| Crystal | Symmetry | System | Theory | Energy of formation [eV] |
|---|---|---|---|---|
| CuNbO4 | I41md | neutral O monovacancy, O-rich conditions | ML-r²SCAN | 0.6 |
| SrAlPd | P-6m2 | neutral Sr monovacancy, Sr-rich conditions | ML-r²SCAN | 2.7 |
| LaPd2Sn4 | Fddd | neutral Sn monovacancy, Sn-rich conditions | ML-r²SCAN | 0.9 |
| Hf16C5As3 | Cm | neutral As vacancy, As-rich | ML-r²SCAN | 3.9 |
| Mg3O2S | Cmcm | neutral Mg monovacancy, Mg-rich conditions | ML-r²SCAN | 6.2 |
| BeCd3Se4 | C2/c | neutral Se monovacancy, Se-rich conditions | ML-r2SCANh | 2.7 |
| Rb2MnU3O11 | R-3c | neutral Mn monovacancy, Mn-rich conditions | ML-r²SCAN | 4.7 |
| Mg2ZrCu9O12 | P213 | neutral O monovacancy, O-rich conditions | ML-r²SCAN | 2.6 |
| Mn2Al2Ge | P-3m1 | neutral Mn monovacancy, Mn-rich conditions | ML-r²SCAN | 0.9 |
| V2IrSi | P1 | neutral Si monovacancy, Si-rich conditions | ML-r²SCAN | 3.2 |
| Y12Zn9Co2Pt4 | Amm2 | neutral Co monovacancy, Co-rich conditions | ML-r²SCAN | 0.5 |
| Ag3Pt | Fm-3m | neutral Pt monovacancy, Pt-rich conditions | ML-r²SCAN | 0.9 |
| Lu4V6As3C2O3 | Pmc21 | neutral O vacancy, O-rich | ML-r²SCAN | 5.9 |
| Sr6YLa(BiO3)6 | R-3 | neutral Y monovacancy, Y-rich conditions | ML-r²SCAN | 11.5 |
| VWAuPt3 | Pmmn | neutral Au monovacancy, Au-rich conditions | ML-r²SCAN | 1.1 |
| Ca2YZn4Si4 | Immm | neutral Si monovacancy, Si-rich conditions | ML-r²SCAN | 1.3 |